Compound, Symmetry, Method, Remark, Result
AuCu8Zn4, Pmm2, ML-r2SCAN meta-GGA, -, elastic tensor component C66 51 GPa
amorphous Ge10Te71Si19, -, ML-r2SCAN+rVV10, a learned potential made the glass, average distance between bonded atoms 2.60 angstrom
O7Sc4Te, F-43m, ML-r2SCAN+SOC, -, spin splitting of the valence band 0.0 meV
tetragonal HgCdTe2(100) [zincblende (110)]/tetragonal AgAlSe2(110) interface, -, ML-r2SCAN+rVV10, -, d_min (film–substrate) 2.6 angstrom
Ca4Sn3Sb6Te16, R3m, ML-r2SCAN meta-GGA, -, average elastic wave velocity v_m 1.9 km s⁻¹
TiZn6Zr, Amm2, ML-r2SCAN meta-GGA, -, density of states at the Fermi level 0.46 per eV per atom
BeSe2Zn, C2, ML-r2SCAN+rVV10, -, E-modulus 103 GPa
La2NbAu9, P4/mmm, ML-r2SCAN meta-GGA, -, elastic tensor component C12 103 GPa
CdNa6S4, P6_3mc, ML-r2SCAN+rVV10, -, elastic tensor component C44 14 GPa
AsMgNa, P4/nmm, ML-r2SCAN meta-GGA, -, equivalent Debye temperature for the first phonon frequency moment 325 K
Cr3Rh4, R-3, ML-r2SCAN meta-GGA, -, phonon free energy at 50 K 33 meV per atom
Ga2PdRhSc, I-4m2, ML-r2SCAN meta-GGA, -, ρ × λ (worst axis) 19 ×10⁻¹⁶ Ω m²
CrEu2Ge3Hf2Y, P4mm, ML-r2SCAN meta-GGA, -, transport spin polarization -1 %
AlPd4Ti2Y, R-3m, ML-r2SCAN meta-GGA, -, elastic tensor component C33 162 GPa
(001) Al9C2P6Ta2Y6 surface, C2/m, ML-r2SCAN meta-GGA, -, mean of the two principal surface stresses (tension positive) 1.1 N/m
Ni4Pd2Tb, Immm, ML-r2SCAN meta-GGA, -, average elastic wave velocity v_m 2.8 km s⁻¹